Provenance: each value below was estimated by a machine-learned model emulating the named method, and none was calculated or measured. Some random noise has been added.

If surrogate r²SCAN+rVV10 is used for an overlayer of Al3Sc(111) on anti-CdI2-structured Ta2C(0001) with an amount of Mn equivalent to 3/4 ML at the buried interface (remark: this method has passed no lab check, and failed one on pairs that react), the resulting interfacial work of separation is 4.03 J/m².
For an interface holding Cl at a dose of 8.6e14 cm^-2 between Co(0001) and TiO2(100) (rutile type) (remark: not checked against measurements), the relaxed work of adhesion expected from surrogate DFT-r2SCAN is 0.2 J/m².
Estimated film-substrate work of separation (including relaxation, with the impurity remaining on the surface where it is more stable) for CuAu(101) deposited over a sheet density of 3.2e14 O atoms per cm² on rhombohedral oxyfluoride-structured YOF(0001) (remark: not checked against measurements) (surrogate DFT-r2SCAN): 0.4 J/m².
At the surrogate DFT-r2SCAN level, the relaxed film-substrate work of separation for Mo(110) on A-type sesquioxide-structured La2O3(0001) with 0.80 ML of Al where the two meet (remark: not checked against measurements) is about 1.2 J/m².
The impurity-modified work of separation that surrogate DFT-r2SCAN assigns to Nb(110)/Ru-terminated caesium chloride-structured RuSi(111) with a sheet density of 1.0e15 H atoms per cm² between film and substrate (remark: not checked against measurements) is 2.8 J/m².
For the work of adhesion (energy per area to part the interface into relaxed surfaces, leaving the impurity where the energy is lower) of Cr(110) on niobium monoxide-structured NbO(110) with Cl impurities at 1.3e15 cm⁻² trapped beneath the film (remark: this method has passed no lab check, and failed one on pairs that react), surrogate r²SCAN+rVV10 yields 1.9 J/m².
Question: For Bi(0001)/ζ-Fe2N-structured Mo2C(111) with C at 5.4 atoms per nm² between film and substrate (remark: this method has passed no lab check, and failed one on pairs that react), what is the relaxed work of separation in surrogate r²SCAN+rVV10? Answer: 1.29 J/m².
For TiN(001) bonded to TiSi-terminated Mn5Si3-structured Ti5Si3(0001) with B at a dose of 7.7e14 cm^-2 in between (remark: not checked against measurements), the surrogate DFT-r2SCAN relaxed work of adhesion is 2.0 J/m².
System: Rh(111) bonded to Ta-terminated TaN(0001) (tungsten carbide type) with 11.5 atoms/nm² of S in between (remark: not checked against measurements); functional: surrogate DFT-r2SCAN; relaxed work of adhesion: about 1.08 J/m².
For a system consisting of an interface holding 2.7 atoms/nm² of B between Cu(111) and rock salt-structured LiF(110) (remark: not checked against measurements), the surrogate DFT-r2SCAN work of separation (relaxed separated slabs minus the joined interface, per unit area, with the impurity on its preferred side) is about 0.90 J/m².
For a system consisting of an interface holding 12.7 H atoms per square nanometre between Sb(0001) and TaN-terminated ε-Fe2N-structured Ta2N(-12-11) (remark: not checked against measurements), the surrogate DFT-r2SCAN work of separation is 0.06 J/m².
Surrogate r²SCAN+rVV10 puts the interfacial work of separation (both surfaces relaxed, impurity retained by the one that binds it more strongly) for W(110) on Fe2P-structured Pd2Si(10-11) with C impurities at 1.2e15 cm⁻² between them (remark: this method has passed no lab check, and failed one on pairs that react) at 2.5 J/m².
We consider the Cr(110)/FeB-structured TiB(101) interface after the addition of 7.2 F atoms per square nanometre (remark: this method has passed no lab check, and failed one on pairs that react), for which the surrogate r²SCAN+rVV10 relaxed film-substrate work of separation is about 1.45 J/m².
System: Ta(110) in contact with rhombohedral trifluoride-structured AlF3(01-12) across an interface containing B at an areal density of 7.3 nm^-2 (remark: this method failed a lab check: a work of adhesion's change between two substrates); functional: surrogate r²SCAN+rVV10; work of separation (relaxed separated slabs minus the joined interface, per unit area, with the impurity on its preferred side): about 0.9 J/m².
If surrogate r²SCAN+rVV10 is used for aluminium diboride-structured MgB2(10-11) coated with Cu(111), with 4.4 atoms of Cl per square nanometre at the boundary (remark: this method has passed no lab check, and failed one on pairs that react), the resulting relaxed separation energy per unit area is 0.3 J/m².
Estimated work of separation (relaxed separated slabs minus the joined interface, per unit area, with the impurity on its preferred side) for the Bi(0001)/W-terminated CuAl2-structured W2B(001) boundary decorated with 6.5 atoms of N per square nanometre (remark: this method has passed no lab check, and failed one on pairs that react) (surrogate r²SCAN+rVV10): 1.13 J/m².
